TbSnWIO9 (P-4m2) was studied in ML-HSE06, where its static relative permittivity equals 16. Within ML-r2SCAN+rVV10, melt-quenched amorphous Ge-Te-Se (29 at.% Te and 21 at.% Se, balance Ge) (remark: a learned potential made the glass) is found to have an E-modulus of 30 GPa. rhombohedral Rb$_3$SbTe$_4$ (R3c) was studied in ML-DD-r2SCANH with spin-orbit coupling, where its estimated electronic band gap equals 1.8 eV. Within ML-r2SCAN, Pd5Cu4Ir (P4/mmm) is found to have an estimated electronic band gap of 0.0 eV. Within ML-r2SCAN, orthorhombic BaGa (Cmcm) (remark: without LO-TO splitting) is found to have a highest phonon wavenumber at q = 0 (without LO–TO splitting) of 163 cm^-1. Within an ML model of a dielectric-dependent hybrid+SOC, the KNbO$_3$/Ba$_x$Sr$_{1-x}$TiO$_3$ (x = 0.5) interface on CaZr$_{0.5}$Ge$_{0.5}$O$_3$(001) (remark: this method failed a lab check) is found to have a valence-band offset (KNbO$_3$ minus Ba$_{0.5}$Sr$_{0.5}$TiO$_3$) of -0.3 eV. the hexagonal B$_4$ScV (10$\bar{1}$2) surface (P6/mmm) was studied in ML-PBEsol, where its E$_{surf}$ equals 3.0 J/m2. Within ML-r2SCAN, the orthorhombic O$_5$TaTiTl (011) surface (Pnma) is found to have an E$_{surf}$ of 0.6 J/m2. the monoclinic Al$_5$IrNi$_2$Sc$_5$ (10$\bar{2}$) surface (P2/c) was studied in an ML model of the study of adsorption in HSE06+D4 (starting from r2SCAN's structures), where its ΔE$_{ads}$ of H (HSE06-D4) equals -1.1 eV. Within an ML model of the study of a defect (r2SCAN+rVV10, against HSE06's band edges), a H interstitial defect in monoclinic Ag$_2$CdS$_2$Se$_2$Sn (C2) (remark: further charges may be stable) is found to have a defect formation enthalpy at mid-gap E$_F$ under the growth conditions most favourable to the defect of 1.1 eV. Within ML-r2SCAN+rVV10 with HSE06 band edges, Sb at the Sn position in orthorhombic BaS$_4$SnZn (Fdd2) (remark: further charges may be stable) is found to have a (0/1+) level relative to the valence band maximum of 1.9 eV. Within ML-HSE06, K2MgBe2Se4 (C2/m) is found to have an estimated electronic band gap of 3.4 eV.